Approximate values from a learned model for possibly hypothetical materials (not calculations)

* LuTaO4 (space group C2/c), V on Ta's site: ML-HSE06 (remark: further charges may be stable) transition level ε(−/0) measured from the VBM 2.98 eV